# ML estimates for known or invented materials (not first-principles results)

formula  space group  theory  static permittivity
Ba4Sr2Be3P3N3  P1  ML-r²SCAN and r²SCAN+rVV10  18
Ca4BiAsS  I4mm  ML-DFT-r2SCAN  22
NbTl3Ru2O9  Cmc21  ML-HSEsol  65
Sm2Al3In3Sn3S16  I-4  ML-r²SCAN, with HSE06's ε∞  24
ZnMn(CO3)2  R-3  ML-r²SCAN+U and HSE06  10
YSbS3  P21/c  ML-r²SCANh  17
Sc3Ga5O12  P2221  ML-DFT-r2SCAN  17
SrBi2Ga4O10  P-1  ML-DFT-r2SCAN  13
RbCa4AcIn4Se12  Imma  ML-r²SCAN and r²SCAN+rVV10  15
ZnSiAsP  Cc  ML-DFT-r2SCAN  12
K2Li2PuS4  C2/m  ML-DFT-r2SCAN  11
CaSb2O4  P42/mbc  ML-DFT-r2SCAN  10
nickel(II) molybdate (NiMoO4)  Cmcm  ML-r²SCAN+rVV10, with HSE06's ε∞  7
SrDy2S4  I41/amd  ML-DFT-HSE06  13
MgCd2In2Se4S2  C2  ML-r²SCAN and r²SCAN+rVV10  9
K2SnBi  R-3  ML-r²SCAN and r²SCAN+rVV10  13
Hf7OsO16  I-4m2  ML-DFT-PBEsol  54
Sc3AlGa2Si3O15  Pnma  ML-r²SCANh  10
Ba(AsF6)F  P-1  ML-DFT-r2SCAN  8
Sr3Fe2TeO9  C2/m  ML-DFT-HSE06  26
Na4Y3MoO8  R-3m  ML-r²SCAN+U and HSE06  13
CuFe(GeO3)2  R-3  ML-r²SCAN+U and HSE06  12
RbTbSe2  R-3m  ML-r²SCAN and r²SCAN+rVV10  11
Cs6Bi4O9  P-3  ML-r²SCAN0  9
Ho4ZnCu6WO16  P21/c  ML-r²SCAN+U and HSE06  19
thulium(III) formate (Tm(HCO2)3)  R3m  ML-DFT-r2SCAN  7
K7LiNb8O16F16  P1  ML-r²SCANh  23
Ni2VO4Cl  Pbcm  ML-DFT-r2SCAN  10
LaAcO2(O2)  Cm  ML-DFT-r2SCAN  16
boron monoselenide (BSe)  I4/m  ML-DFT-r2SCAN  7
Li2Zn4W4GeO16F6  C2/m  ML-r²SCANh  15
AgAl(SO4)2  C2/m  ML-r²SCANh  7